Estimates, from a fitted model

Columns: ML-estimated coefficient of thermal conductivity [W m⁻¹ K⁻¹]; ML-estimated highest phonon frequency [cm-1]; ML-estimated formation enthalpy [eV atom⁻¹]; ML-estimated θ_D [kelvin]
AlNaGe3Se8 0.71, 394, -0.62, 200
NiFe4Y3O12 4.77, 685, -2.57, 550
CeFe4As0.36P11.64 12.6, 503, -0.64, 660
CoSbTi0.84Zr0.16 13.7, 281, -0.68, 410
Pd12P5 13.0, 369, -0.53, 220
CuNa2Si 11.6, 391, -0.09, 280
NdLuO3 2.43, 621, -3.83, 400
Co5Y3O12 7.7, 714, -2.36, 560